Estimates, from a fitted model

Columns: ML-estimated thermal conductivity [W/(m K)]; ML-estimated volume per atom [Å³]
CuCr$_{0.7}$Sn$_{1.3}$S$_4$ = 1.16 19.4
Hf7P6SO32 = 4.14 13.3
SiBiO$_3$ = 2.37 14.4
K$_2$EuSn$_3$Se$_5$ = 0.61 30
K$_4$Zn$_2$SiAs$_4$ = 1.22 27
Co$_2$Ge$_{0.83}$Si$_{0.17}$ [Fm-3m, no. 225] = 8.7 11.6
MnSbS3 = 1.47 22
Yb0.25Lu0.75F3 [R-3] = 2.51 13.2
Ba$_6$NdAlBi$_6$O$_{18}$ = 0.88 17.8
CsAg$_2$H$_3$ [Pnma, no. 62] = 1.22 18.9
CaKSb = 2.26 37
Sr2GeH2O5 = 2.62 13.1
NaF0.9Cl0.1 = 7.5 13.9
Ti$_{0.99}$P$_{0.01}$O$_2$ = 7.2 10.7
Pb$_{0.8}$Ba$_{0.2}$F$_2$ = 0.80 17.4
ErCoSb [F-43m, no. 216] = 2.64 20